Surrogate-model predictions for known or invented materials:

Calculations on the K0.5Na0.5SbO3/Ba0.5Sr0.5Hf0.75Ti0.25O3 heterojunction, coherently strained to (001)-oriented PrScO3 with an ML model of a dielectric-dependent hybrid + spin-orbit coupling (remark: this method failed a lab check) yield a hole barrier from the first layer into the second of -0.24 eV.

Calculations on the CaSi/AlN(10-10) contact with ML-r²SCAN with HSE06 band edges (remark: this method failed a lab check) yield an electron barrier of 2.22 eV.

With ML-r²SCAN+U, we obtain for Sr and Y on each other's sites in SrY4O8 (R-3m) (charge: 0) an energy to exchange two nearby atoms of 0.31 eV.

Calculations on BaNb(BO3)2 (R-3, no. 148) with ML-r2SCAN yield a hole mass of 6.6 m_e.

Calculations on KRbP14 (R32) with ML-r²SCAN and r²SCAN+rVV10 yield a static dielectric constant of 7.9.

With ML-r²SCAN+rVV10, we obtain for Rb2AgTaSe4 (Fddd, no. 70) (T = 300 K) an isotopically pure lattice thermal conductivity of 0.42 W/(m K).

With ML-r²SCAN and r²SCAN+rVV10, we obtain for V3GaBS6 (P-3m1, no. 164) a static dielectric constant of 10.5.

With ML-r2SCAN, we obtain for Ca3PbH2 (Cmcm) a formation energy of -0.69 eV per atom.

With ML-r2SCAN, we obtain for YMoO4 (P-1, no. 2) (temperature: 300) a mean lattice thermal conductivity with one isotope of each element at 300 K by the Boltzmann equation in r2SCAN of 6.1 W/(m K).

Calculations on PbFCl-type NdOCl(001) on fcc Cu(110), lattice match 3 with ML-r²SCAN+rVV10 (remark: this method failed a lab check) yield a work of separation of 0.72 J/m².

Calculations on Ti2WO6 (P-31m, no. 162) with ML-HSE06 yield an electronic permittivity of 8.4.

With ML-r2SCAN, we obtain for amorphous Si66Mg22B12 oxynitride with 23% N (remark: a learned potential made the glass) a static dielectric constant of 6.13.